Surrogate-model predictions

Compound, Symmetry, Case, Theory, Remark, Result
diamond-cubic Si, Fd-3m, "vacancy-mediated C diffusion on the Si sublattice, neutral", surrogate r2SCAN meta-GGA, -, migration barrier 2.44 eV
monoclinic ZrO₂, P2₁/c, defect pair of the N interstitial and the H interstitial (Nᵢ–Hᵢ), ML-HSE06 hybrid DFT, -, binding energy (positive = bound) for Hᵢ• + Nᵢ• -> (Hᵢ-Nᵢ)•• 0.19 eV
theta-Al₂O₃, -, defect pair of a Fe substitutional on Al and an Ag substitutional on Al (Fe_Al–Ag_Al), surrogate HSE06 hybrid DFT, shallow levels aren't counted, transition level ε(-3/-2) measured from the VBM 5.04 eV
CaF2, Fm-3m, S on F's site next to interstitial O, ML-HSE06 hybrid DFT, -, binding energy (positive = bound) for S_F••• + Oᵢ• -> (S_F-Oᵢ)•••• 1.57 eV
BN, F-43m, Si on B's site next to interstitial Cr, surrogate HSE06 hybrid DFT, -, binding energy (positive = bound) for neutral pair from neutral constituents 2.37 eV
β-Si₃N₄, -, defect pair of the Cr interstitial and a Si-on-N antisite defect (Crᵢ–Si_N), surrogate HSE06 hybrid DFT, -, binding energy (positive = bound) for Si_N′ + Crᵢ× -> (Si_N-Crᵢ)′ 1.38 eV
zinc-blende ZnTe, F-43m, "Wᵢ migration, +6 charge state", estimated HSE06 hybrid DFT, -, migration barrier 2.11 eV
zinc-blende ZnS, -, defect pair of an I substitutional on S and an Ag substitutional on Zn (I_S–Ag_Zn), ML-predicted HSE06 hybrid DFT, -, binding energy (positive = bound) for Ag_Zn′ + I_S• -> (Ag_Zn-I_S)× 0.74 eV
3C-SiC, F-43m, defect pair of the Fe interstitial and the Co interstitial (Feᵢ–Coᵢ), ML-predicted HSE06 hybrid DFT, shallow levels aren't counted, transition level ε(+1/+2) measured from the VBM 1.36 eV
2H-MoS₂, P6₃/mmc, defect pair of the Cu interstitial and an I substitutional on S (Cuᵢ–I_S), ML-HSE06 hybrid DFT, shallow levels aren't counted, transition level ε(+1/+2) measured from the VBM 0.78 eV
cubic ZnSe, -, defect pair of a Be substitutional on Zn and an Al substitutional on Zn (Be_Zn–Al_Zn), ML-HSE06 hybrid DFT, -, binding energy (positive = bound) for neutral pair from neutral constituents 0.07 eV
α-quartz SiO₂, P3₂21, defect pair of a native O interstitial and the Li interstitial (Oᵢ–Liᵢ), ML-HSE06 hybrid DFT, -, binding energy (positive = bound) for Liᵢ• + Oᵢ′′ -> (Liᵢ-Oᵢ)′ 3.05 eV
zinc-blende SiGe, -, "defect pair of a Sn substitutional on Si and a B substitutional on Si (Sn_Si–B_Si), an ordered alloy", ML-estimated HSE06 hybrid DFT, -, binding energy (positive = bound) for neutral pair from neutral constituents 0.09 eV
cubic GaAs, -, defect pair of a Ti substitutional on Ga and a Sn substitutional on Ga (Ti_Ga–Sn_Ga), surrogate HSE06 hybrid DFT, -, binding energy (positive = bound) for Sn_Ga• + Ti_Ga× -> (Sn_Ga-Ti_Ga)• 0.01 eV
TiC, Fm-3m, "As migration by the vacancy mechanism, rock-salt, on C's site, paired with a vacancy of C", ML-estimated r2SCAN meta-GGA, -, migration barrier 4.91 eV
o-HfO₂, Pca2₁, defect pair of the Na interstitial and a N substitutional on O (Naᵢ–N_O), estimated HSE06 hybrid DFT, shallow levels aren't counted, transition level ε(+2/+4) measured from the VBM 1.5 eV
zinc-blende GaP, F-43m, "Hfᵢ migration, +2 charge state", estimated HSE06 hybrid DFT, -, migration barrier 1.62 eV
HfZrO4, Pc, "F on O's site next to Ta on Zr's site, an ordered alloy", ML-estimated HSE06 hybrid DFT, shallow levels aren't counted, transition level ε(-4/-3) measured from the VBM 5.46 eV
2H-AlN, -, defect pair of a Sn substitutional on Al and a Mo substitutional on Al (Sn_Al–Mo_Al), ML-estimated HSE06 hybrid DFT, -, binding energy (positive = bound) for Mo_Al•• + Sn_Al• -> (Mo_Al-Sn_Al)••• -1.01 eV
bixbyite In₂O₃, Ia-3, defect pair of a P substitutional on In and a Li substitutional on In (P_In–Li_In), ML-estimated HSE06 hybrid DFT, shallow levels aren't counted, transition level ε(+1/+2) measured from the VBM 0.63 eV
β-Ga₂O₃, C2/m, "Seᵢ migration, +2 charge state", surrogate r2SCAN meta-GGA, -, migration barrier 0.65 eV
cuprite Cu₂O, Pn-3m, "Siᵢ migration, +4 charge state", ML-r2SCAN meta-GGA, -, migration barrier 1.05 eV
alpha-quartz GeO2, P3121, Nb on Ge's site next to P on Ge's site, surrogate HSE06 hybrid DFT, shallow levels aren't counted, transition level ε(+1/+2) measured from the VBM 3.78 eV
CdTe, F-43m, "Ru migration by the interstitial mechanism, zinc-blende, charge +2", surrogate HSE06 hybrid DFT, -, migration barrier 0.83 eV